Estimates, from a fitted model

For each compound: ML-estimated static relative permittivity; ML-estimated bulk modulus B [GPa]; ML-estimated enthalpy of formation [eV/at.]; ML-estimated thermal conductivity [W/m·K]; ML-estimated volume per atom [Å^3]
Ba2CaGe2O7: 10.3 81 -2.78 1.9 16.41
Sr2Ge2NiO7: 9.1 94 -2.40 2.5 14.71
Bi26W10O69: 56 68 -1.68 1.5 14.09
NaMgAsO4: 7.2 72 -2.24 3.4 12.12
Rb10Be2Ag3La3O13: 12.7 44.0 -2.03 0.71 20.2
LiBeSi3HO8: 5.2 72 -2.85 3.3 10.75
LiScGeO4: 10.7 120 -2.82 5.0 11.13
NbPb2Se2BrO8: 35.3 39.6 -1.50 0.9 16.77
Ti0.25Zr0.25Hf0.175Ge0.075Sn0.25O2: 28.6 186 -3.02 3.0 11.32
In2Si2Pb2Se9: 28.2 30.9 -0.57 0.62 26.6
Ba4PrB3O10: 12.3 75 -3.17 1.4 15.57
DyRuTaO6: 23.0 169 -2.70 2.7 12.13
GeC: 10.1 198 0.12 536 11.92
Ca2MgWS6: 14.0 55 -1.47 1.3 21.7
Ca2ErHf2Fe5O15: 30.2 178 -2.72 3.0 11.18
Mg2O3: 7.3 146 -2.47 15 9.57
Na2CaV4F12: 6.6 71 -3.22 1.8 12.65
Al(BrO3)3: 7.0 26.4 -0.51 2.3 14.52
NiWS4: 14.5 54 -0.56 5.9 17.47
Ga3Gd3O12Yb2: 14.2 151 -3.25 4.1 13.16
GaBiCl6 [P21/c]: 7.5 13.6 -1.16 0.61 28.9
BaZr(NO3)3: 8.0 35.9 -1.45 1.7 13.94
Na5GaNi2P4O16: 6.9 75 -2.36 2.0 11.79
Ba2Pr0.6Nd0.4NbO6: 43.7 126 -3.32 1.4 15.82
FeMoO3: 16.4 157 -1.83 5.6 10.82
Tl3AsO3 [R3m]: 16.9 26.6 -0.99 0.77 20.3
LaCd6P5: 22.9 63 -0.47 2.4 23.1
Bi0.8Y0.2VO4 [I41/amd]: 33.6 88 -2.18 2.0 14.01
Rb3Yb3ZrW8O32: 16.2 97 -2.73 2.7 13.85
Na2H2SeN4O2: 5.7 17.7 -0.55 1.2 13.69
Sr4MnF10: 7.6 75 -3.95 2.2 15.24
Sr2GdTaO6 [I4/m]: 29.3 144 -3.46 2.6 14.30